Output of a DFT surrogate for known or invented materials (not simulated directly)

Calculations on AlClI₃Na in P1 with ML-r2SCAN + spin-orbit coupling yield a r²SCAN bandgap including SOC of 4.17 eV.
Calculations on AlGaRuTi in F4̄3m with ML-DFT-r2SCAN yield a vt of 2.66 km s⁻¹.
Calculations on BaO₄SnZn in P6₃ with ML-DFT-r2SCAN yield a VB1–VB2 splitting of 0.000 eV.
Calculations on AuGa₄Y₂Zn₃ in P4̄m2 with ML-DFT-r2SCAN yield a Poisson's ratio ν of 0.305.
With ML-HSE06 + spin-orbit coupling, we obtain for MgSe/Al0.5Ga0.5As0.125Sb0.875 on GaSb(001) an estimated energy gap of the first layer of 3.15 eV.
With ML-DFT-r2SCAN, we obtain for Mn5Ag7 in I4mm a lowest free-carrier plasma energy of 3.64 eV.
Calculations on the junction between In₀.₃₁₂₅Al₀.₆₈₇₅As₀.₃₇₅Sb₀.₆₂₅ and Al₀.₀₆₂₅Ga₀.₉₃₇₅As₀.₇₅Sb₀.₂₅, strained to InP (001) with ML-HSE06 + spin-orbit coupling yield an estimated energy gap of the second layer of 0.68 eV.
Calculations on GePS₃ in C2/m with ML-r2SCAN+rVV10 yield a density of 2.99 g/cm³.
With ML-r2SCAN+rVV10 and r2SCAN, we obtain for Al₂SiTe in I4̄2d a binding energy of the hole polaron of 9.0 meV.
Calculations on Nb₉O₂₅V in C2 with ML-r2SCAN shifted to the HSE06 gap yield an ideal solar cell efficiency for a 0.5 μm thick absorber with direct absorption only of 0.1 %.
Calculations on F₃OV in P4̄2₁m with ML-r2SCAN+U+rVV10 yield a total magnetic moment per atom of 0.000 Bohr magnetons per atom.
Calculations on AlCa₃N₃ in Cmcm with ML-DFT-r2SCAN yield a F_vib including zero-point energy at 600 K of -54 meV/atom.